Surrogate-model predictions

film of tetragonal tantalum dioxide (101) on cubic neodymium hexaboride (111) by surrogate r²SCAN+rVV10 -> interface separation energy 1.87 J/m^2
film of orthorhombic Pd$_2$B(110) on half-Heusler yttrium platinum antimonide (110) by surrogate r²SCAN+rVV10 (remark: this method failed a lab check: work of separation) -> interface separation energy 2.15 J/m^2
film of cubic MgAg(100) on orthorhombic antiperovskite Sr$_3$SiO(010) by surrogate r²SCAN+rVV10 (remark: this method failed a lab check: work of separation) -> interface separation energy 0.96 J/m^2
film of cubic vanadium nitride (100) on half-Heusler LiAlGe(110) by surrogate r²SCAN+rVV10 (remark: this method failed a lab check: work of separation) -> interface separation energy 1.2 J/m^2
Pm-3m RuAl(110) on I4/mmm WSi2(101) by surrogate r²SCAN+rVV10 -> interface separation energy 4.15 J/m^2
film of cubic ruthenium aluminide (100) on tetragonal Ag$_2$BaGeS$_4$(001) by surrogate r²SCAN+rVV10 (remark: this method failed a lab check: work of separation) -> interface separation energy 2.94 J/m^2
Fm-3m Ca(100) on R-3m NaYS2(10-14) by surrogate r²SCAN+rVV10 (remark: this method failed a lab check: work of separation) -> interface separation energy 0.99 J/m^2
film of cubic barium stannate (100) on tetragonal Ba$_4$As$_2$O(001) by surrogate r²SCAN+rVV10 -> interface separation energy 1.67 J/m^2